According to ML-DFT-r2SCAN, antimony telluride iodide (SbTeI) (#62) (at a temperature of 300 K) has a median speed (heat carriers) of 1.19 km/s.
According to ML-DFT-r2SCAN, GaH6Zn2 (#148) has a Young's modulus of 20 GPa.